Neural-network predictions:

ML-RPBE run on rhombohedral Li2Ni15Y2 [R-3m], (10-11) slab finished: adsorption energy of H by RPBE = -0.6 eV
ML-RPBE run on cubic Au2La3Si3 [F-43m], (110) slab finished: adsorption energy of H by RPBE = -0.5 eV
ML-RPBE run on Fe3Cd5 [Cmmm], (221) surface finished: adsorption energy of H by RPBE = -0.3 eV
an ML model of the study of adsorption in HSE06+D4 (starting from r²SCAN's structures) run on hexagonal AlO2Rh [P63/mmc], (10-13) slab finished: adsorption energy of O by HSE06+D4 = 0.8 eV
ML-RPBE run on NiRhPd4 [C2/m], (20-1) surface finished: adsorption energy of HCOO by RPBE = -0.6 eV
ML-RPBE run on W2NbOs [Fm-3m], (221) surface finished: adsorption energy of O by RPBE = -1.8 eV
ML-RPBE run on trigonal C16ScSi15 [P3m1], (10-10) slab finished: adsorption energy of C by RPBE = 2.5 eV
ML-RPBE run on monoclinic Co12In6Se12Ta [P21/m], (010) slab finished: adsorption energy of S by RPBE = -0.5 eV